Estimated by a model fitted to DFT

At the estimated HSE06 level, the Be_Si-C_i complex in β-Si3N4 shows a binding energy of the pair in charge state -2 of 0.94 eV.

At the surrogate HSE06 level, sodium on the silicon site next to an extra, interstitial iron atom in α-quartz SiO2 in P3221 shows a pair binding energy (Na_Si(-1) + Fe_i(+1) → Na_Si–Fe_i(0)) of 3.57 eV.

According to surrogate HSE06, one N atom in place of a host O atom paired with one Nb atom in place of a host Ga atom at nearest-neighbour distance in beta-Ga2O3 in C2/m has a binding energy (positive if they attract) (N_O(+1) + Nb_Ga(+2) → N_O–Nb_Ga(+3)) of -0.72 eV.

At the ML-estimated HSE06 level, a vacant O site beside O in place of one Hf atom in o-HfO2 in Pca21 shows a binding energy (positive if they attract) (O_Hf(-2) + v_O(+2) → O_Hf–v_O(0)) of 2.49 eV.

At the surrogate HSE06 level, a complex of vanadium at an interstitial site and vanadium at an interstitial site in rutile titanium(IV) oxide shows a binding energy (positive if they attract) (between neutral defects) of 0.84 eV.

At the estimated HSE06 level, the nearest-neighbour configuration of P substituting for Si and a single Cr interstitial in silicon shows a binding energy at E_F = mid-gap of -0.44 eV.

At the surrogate HSE06 level, Mg on Al's site next to Ta on La's site in rhombohedral perovskite LaAlO3 shows a binding energy (positive if they attract) (Fermi level at mid-gap) of 0.59 eV.

At the ML-estimated HSE06 level, B on In's site next to Hf on In's site in bixbyite In2O3 in Ia-3 shows a pair binding energy for a Fermi level at the conduction band's bottom of 0.18 eV.

According to estimated HSE06, the Be-on-Ga substitution in the first coordination shell of N at an interstitial site in α-GaN has a binding energy (attraction positive) for Be_Ga(-1) + N_i(0) → Be_Ga–N_i(-1) of 0.94 eV.

According to ML-HSE06, Cl on O's site next to Hf on Zr's site in monoclinic ZrO2 has a binding energy (positive if they attract) (Fermi level at the host's own trapped hole's level) of -0.04 eV.

According to ML-HSE06, the Ti_Ge substitutional defect adjacent to Ti at a site normally held by Ge in quartz-type GeO2 has a binding energy (positive if they attract) (between neutral defects) of 0.04 eV.

According to estimated HSE06, one Ta atom in place of a host Al atom and interstitial H on neighbouring sites in θ-Al2O3 has a complex binding energy for total charge -1 of 0.85 eV.

According to estimated HSE06, Ca on the W sublattice directly beside an extra C atom between lattice sites in bulk 2H-WS2 has a neutral complex dissociation energy of 3.12 eV.

At the surrogate HSE06 level, a complex of a Bi_C substitution and a Mg_Si substitution in 4H-SiC in P63mc shows a binding energy in the neutral charge state of 4.12 eV.

At the ML-predicted HSE06 level, the 1NN complex of the Mo-on-Al substitution with W on the Al sublattice in wurtzite AlN in P63mc shows a fixed-charge binding energy for Mo_Al(0) + W_Al(+1) → Mo_Al–W_Al(+1) of 0.61 eV.

At the ML-predicted HSE06 level, B on C's site next to interstitial Cl in diamond shows a binding energy when E_F lies at the valence band's top of 2.04 eV.